Surrogate-model predictions (not simulated directly)

Calculations on LiUO3F (space group No. 62) with ML-DFT-r2SCAN yield a mean energy of the longitudinal polar phonons of 64.9 meV. With ML-r2SCAN+rVV10 and r2SCAN, we obtain for Mg3Zn2Cd4S9 (space group No. 4) a mean energy of the longitudinal polar phonons of 40.0 meV. With ML-r2SCAN+rVV10 and r2SCAN, we obtain for nickel diarsenate (space group No. 147) a mean energy of the longitudinal polar phonons of 65.0 meV. Calculations on chalcopyrite silver gallium ditelluride with ML-DFT-r2SCAN yield a mean energy of the longitudinal polar phonons of 22.2 meV.